Surrogate-model predictions

{"compound": "tetragonal SnO", "system": "Li-on-Sn substitution with one Nb atom in place of a host Sn atom as its nearest neighbour", "method": "ML-estimated HSE06", "charge-conserving binding energy for Li_Sn(-1) + Nb_Sn(+1) → Li_Sn–Nb_Sn(0) [eV]": 0.31}
{"compound": "Hf0.5Zr0.5O2 in hafnia's polar orthorhombic form, with Hf and Zr in alternate (001) planes", "system": "Be at a Zr site next to La replacing a Zr atom", "method": "ML-HSE06", "binding energy evaluated at mid-gap [eV]": 0.22}
{"compound": "4H-SiC", "space_group": "P63mc", "system": "1NN complex of one S atom in place of a host C atom with a single S atom replacing C", "method": "ML-predicted HSE06", "defect-pair binding energy for S_C(0) + S_C(+1) → S_C–S_C(+1) [eV]": 0.33}
{"compound": "monoclinic HfO2", "system": "tungsten substituting for hafnium paired with an extra, interstitial copper atom", "method": "estimated HSE06", "Fermi-level-dependent binding energy at the conduction band's bottom [eV]": 0.7}
{"compound": "β-Ga2O3", "system": "nearest-neighbor pair of a Na interstitial and the O vacancy", "method": "ML-estimated HSE06", "binding energy (Fermi level at the conduction band's bottom) [eV]": 0.16}
{"compound": "monoclinic ZrO2", "system": "La_Zr-P_O complex", "method": "ML-estimated HSE06", "binding energy (Fermi level at the conduction band's bottom) [eV]": -0.1}
{"compound": "rhombohedral LaAlO3", "system": "interstitial Co next to interstitial Fe", "method": "surrogate HSE06", "defect-pair binding energy for Co_i(+1) + Fe_i(0) → Co_i–Fe_i(+1) [eV]": 0.48}
{"compound": "α-quartz SiO2", "system": "Li interstitial next to a Li atom at an interstitial site", "method": "ML-estimated HSE06", "complex binding energy with E_F at the valence band's top [eV]": -1.17}
{"compound": "wurtzite GaN", "system": "nearest-neighbor pair of lanthanum replacing a gallium atom and beryllium substituting for gallium", "method": "ML-predicted HSE06", "complex binding energy, Be_Ga(-1) + La_Ga(0) → Be_Ga–La_Ga(-1) [eV]": 0.36}
{"compound": "crystalline InGaZnO4, with Ga and Zn ordered in rows", "system": "Sr-on-Zn substitution in the first coordination shell of a single N atom replacing O", "method": "ML-estimated HSE06", "energy lowering upon pairing, N_O(+2) + Sr_Zn(0) → N_O–Sr_Zn(+2) [eV]": 0.41}
{"compound": "silicon", "system": "Ge on the Si sublattice paired with O occupying one Si site at nearest-neighbour distance", "method": "surrogate HSE06", "binding energy for Ge_Si(0) + O_Si(0) → Ge_Si–O_Si(0) [eV]": 0.45}
{"compound": "diamond-cubic Ge", "system": "interstitial Cl next to interstitial Fe", "method": "ML-HSE06", "complex binding energy, Cl_i(+1) + Fe_i(+1) → Cl_i–Fe_i(+2) [eV]": 0.13}
{"compound": "α-Al2O3", "system": "interstitial Cr atom immediately neighbouring one Be atom in place of a host Al atom", "method": "ML-predicted HSE06", "charge-neutral pair binding energy [eV]": 5.29}
{"compound": "wurtzite AlN", "system": "Li on Al's site next to interstitial C", "method": "ML-HSE06", "binding energy for E_F pinned at mid-gap [eV]": 2.26}